Estimates from a network trained on simulations for possibly hypothetical materials:

When phosphorus dissolved at low concentration in copper (Cu) is calculated with ML-r2SCAN meta-GGA, the heat of solution with respect to the pure elemental solute is 0.19 eV.
When amorphous Al52Si48 oxynitride with 32% N is calculated with ML-r2SCAN meta-GGA (remark: a learned potential made the glass), the formation energy is -2.35 eV/atom.
We ran ML-r2SCAN meta-GGA on AlO₆ScY₂ [P1̄] and found that its static k value is 18.3.
When SrEuRe4As2P13 [C2/m] is calculated with ML-r2SCAN meta-GGA, the predicted VBM–CBM gap is 0.00 eV.
When the (001) facet of Ge₂Mo₃Si₄ [Immm] is calculated with ML-r2SCAN meta-GGA, the surface energy per unit area is 2.01 J/m2.
We ran ML-r2SCAN meta-GGA on the (011) facet of MoRu₃ [Pm] and found that its WF is 4.54 eV.
When Sr₃Nb/a-SiO₂ is calculated with ML-r2SCAN meta-GGA (remark: a learned potential made the glass; this method failed a lab check), the eWF is 2.89 eV.
We ran ML-HSE06 + spin-orbit coupling on the interface of Zn₀.₆₂₅Cd₀.₃₇₅S₀.₅Se₀.₅ with In₀.₄₃₇₅Al₀.₅₆₂₅As₀.₃₇₅P₀.₆₂₅, coherently strained to (001)-oriented In₀.₃₇₅Al₀.₆₂₅As (remark: this method failed a lab check) and found that its conduction band offset of In₀.₄₃₇₅Al₀.₅₆₂₅As₀.₃₇₅P₀.₆₂₅ with respect to Zn₀.₆₂₅Cd₀.₃₇₅S₀.₅Se₀.₅ is 0.42 eV.
When a-Ge–As–Se (30 at.% Ge, 14 at.% As and 56 at.% Se) is calculated with an ML model of a learned potential, the dens. is 4.28 g/cm³.
We ran ML-r2SCAN with HSE06 band edges on the AuGa/BP(001) contact (remark: this method failed a lab check) and found that its Schottky barrier to the conduction band is 1.15 eV.
When CaTa3NbO11 [P6322] is calculated with ML-r2SCAN meta-GGA, the bulk modulus B is 168 GPa.
We ran ML-r2SCAN+U on Mn₂₁O₄₀ [P1] (remark: without LO-TO splitting) and found that its top zone-centre optical mode is 744 1/cm.
We ran ML-r2SCAN meta-GGA on LaS on 3C-SiC(001) and found that its interfacial energy per unit area (γ_int) is 1.95 J/m2.
When two-layer SnGa₂ is calculated with ML-r2SCAN+rVV10 (remark: this method failed a lab check), the work of separation W_sep is 0.369 J/m2.
When C₁₅H₁₂N₄OSe [P1̄] is calculated with ML-r2SCAN+rVV10, the effective mass of a hole (m*_h) is 7.5 m0.
We ran ML-r2SCAN and r2SCAN+rVV10 on GeS₃TeU [Cmc2₁] and found that its static k value is 14.1.
When the (021) surface of Li2IBr·2H2O [Pmm2] is calculated with ML-r2SCAN+rVV10, the surface energy per unit area is 0.26 J/m2.
We ran an ML model of the study of a defect (r2SCAN, against HSE06's band edges, with one trapped carrier's self-interaction removed) on a lanthanum-on-calcium substitution in calcium thiogallate (CaGa₂S₄) [Fddd] (remark: further charges may be stable) and found that its formation energy of the defect with the Fermi level at mid-gap, under growth conditions that favour it is -0.12 eV.
When Li on Sr's site in SrMgF4 [Cmc21] (in the growth that favours it most) is calculated with ML-r2SCAN with HSE06 band edges (remark: further charges may be stable), the defect formation energy at mid-gap is -0.88 eV.
We ran ML-r2SCAN with HSE06 band edges on antisite yttrium on the platinum sublattice in MgO₆PtY₂ [P2₁/c] (at the defect's most favorable μ limit) (remark: further charges may be stable) and found that its defect formation energy at mid-gap is 1.01 eV.
We ran ML-r2SCAN+rVV10 on Ca₄LaTe₅ [I4/mmm] and found that its formation energy is -1.90 eV/atom.
When Li₈P₂S [Immm] is calculated with ML-r2SCAN meta-GGA, the effective mass of electrons is 0.43 m0.
We ran ML-r2SCAN+rVV10 on Ba₅Bi₃O [Pnma] and found that its predicted VBM–CBM gap is 0.00 eV.
When O₈Sr₆Ti [Fm3̄m] is calculated with ML-HSE06, on the structure from r2SCAN+rVV10, the high-frequency dielectric constant (HSE06) is 3.37.